Surrogate-model predictions

ML-r2SCAN+rVV10 run on tetragonal Pb2ZrTiO6 (110) [perovskite (100)]/tetragonal CdSnP2 (100) finished: W_sep = 0.6 J m⁻²
ML-r2SCAN+rVV10 run on cubic Fe (111)/tetragonal MoO2 (001) finished: W_sep = 2.6 J m⁻²
ML-r2SCAN+rVV10 run on tetragonal CuAu (001)/spinel ZnCr2O4 (100) (remark: this method failed a lab check: work of separation) finished: W_sep = 2.3 J m⁻²
ML-r2SCAN+rVV10 run on kagome CoSn (10-10)/tetragonal AgGaSe2 (101) (remark: this method failed a lab check: work of separation) finished: W_sep = 1.5 J m⁻²
ML-r2SCAN+rVV10 run on tetragonal TaP (001)/half-Heusler ThNiSn (100) (remark: this method failed a lab check: work of separation) finished: W_sep = 3.4 J m⁻²
ML-r2SCAN+rVV10 run on cubic Li2Te (110)/cubic GaP (110) finished: W_sep = 0.5 J m⁻²
ML-r2SCAN+rVV10 run on B2 TiTc (100)/trigonal Ag2F (01-11) finished: W_sep = 3.1 J m⁻²
ML-r2SCAN+rVV10 run on δ-NbN (100)/orthorhombic Hf3AlN (010) finished: W_sep = 3.3 J m⁻²